Surrogate-model predictions for materials that may not exist.

[ML-r2SCAN+rVV10 with HSE06 band edges] CdAl2Te4 [I-4, tetragonal], magnesium replacing aluminum, growth conditions most conducive to defect formation (remark: further charges may be stable): E_form (EF at midgap) = 0.17 eV
[ML-r2SCAN with HSE06 band edges] Li6NCl3 [Ibca, orthorhombic], potassium replacing lithium, growth conditions most conducive to defect formation (remark: further charges may be stable): E_form (EF at midgap) = 1.14 eV
[ML-r2SCAN+rVV10 with HSE06 band edges] KGaSe2 [I-42d, tetragonal], gallium self-interstitial, growth conditions most conducive to defect formation (remark: further charges may be stable): E_form (EF at midgap) = 2.08 eV
[ML-r2SCAN+rVV10 with HSE06 band edges] CdGeAs2 [I-42d, tetragonal], germanium self-interstitial, growth conditions most conducive to defect formation (remark: further charges may be stable): E_form (EF at midgap) = 2.61 eV